Estimates from a network trained on simulations for known or invented materials (not first-principles results)

| crystal | space group | functional | result |
|---|---|---|---|
| SrZnMoF6 | #4 | ML-r²SCAN | mean-field ordering temperature 10.5 K |
| CuAuN2 | #12 | ML-r²SCAN | Curie–Weiss temperature 12 K |
| Ti2NbO2(SeO3)2Cl | #4 | ML-r²SCAN | maximum k_t² 4.06 % |
| SrAu2Zn2 | #139 | ML-r²SCAN | solar absorptance of an opaque sample 27.3 % |
| Cs3MnCoBr8Cl2 | #136 | ML-r2SCAN+U+rVV10 | valence-band separation E_v1 − E_v2 within the VBM spin channel 0.006 eV |
| Rb3Eu(AsO4)2 | #164 | ML-r²SCAN | conduction-band effective mass along c 14.5 m0 |
| Y2ZrNb4MoO14 | #5 | ML-r2SCAN+U | conduction-band effective mass along c 4.8 m0 |
| Bi2CdTe4 | #166 | ML-r2SCAN+D4 | estimated E_g^SOC 0.11 eV |
| Fe6SnGeSb10 | #38 | ML-r2SCAN+rVV10 | ρ × λ (best axis) 31.8 ×10⁻¹⁶ Ω m² |
| CaSrPtO3 | #12 | ML-r²SCAN | maximum phonon gap width Δω_max 77 cm^-1 |
| InSb(110) [F-43m]/SnS2(0001) [P-3m1] | - | ML-r2SCAN+rVV10 | dipole-induced potential shift at the interface -0.63 eV |
| Ag2PdSbF6 | #2 | ML-r²SCAN | v_t 1.28 km/s |